ML estimates for possibly hypothetical materials (not simulated directly):

According to ML-r2SCAN, yttrium tantalate in I4₁/amd, No. 141 has an electron polaron binding of 175 meV. At the ML-r2SCAN level, CuAl₃Si₂Se₂ in P4̄m2, No. 115 shows an electron polaron binding of 13 meV. According to ML-r2SCAN, Mg₂Mn₃O₈ in C2/m, No. 12 has an electron polaron binding of 178 meV. At the ML-r2SCAN level, Mg₄La₆O₁₂Se in I4̄3m, No. 217 shows an electron polaron binding of 172 meV. According to ML-r2SCAN, Y₂MgGeO₆ in R3̄, No. 148 has an electron polaron binding of 252 meV. According to ML-r2SCAN, MgPt(GeN)₄ in P4₂/mcm, No. 132 has an electron polaron binding of 36 meV. According to ML-r2SCAN, Ca₉Y₆Mg₂C₂N₁₆ in Pm3̄m, No. 221 has an electron polaron binding of 97 meV. According to ML-r2SCAN, Sr₂MgCdP₂H₂ in Fddd, No. 70 has an electron polaron binding of 51 meV. According to ML-r2SCAN, Ca4In4HSe3S6 in P-1 has an electron polaron binding of 47 meV. At the ML-r²SCAN+rVV10 and r²SCAN level, Cd₂SnSiAs₄ in I4̄, No. 82 shows an electron polaron binding of 1 meV. At the ML-r²SCAN+rVV10 and r²SCAN level, CaSn₂F₆ in P1̄, No. 2 shows an electron polaron binding of 199 meV. At the ML-r2SCAN level, Ca3GeH2 in Cmcm shows an electron polaron binding of 24 meV. At the ML-r²SCAN+rVV10 and r²SCAN level, PrBi₃Te₄Se₆S₁₀ in Pmc2₁, No. 26 shows an electron polaron binding of 21 meV. According to ML-r2SCAN, Rb₄BeP₂ in R3̄m, No. 166 has an electron polaron binding of 38 meV. At the ML-r2SCAN level, pyrochlore Tb₂Hf₂O₇ shows an electron polaron binding of 163 meV. At the ML-r²SCAN+rVV10 and r²SCAN level, RaZn₂Sn₂SbP₁₁ in P4mm, No. 99 shows an electron polaron binding of 11 meV.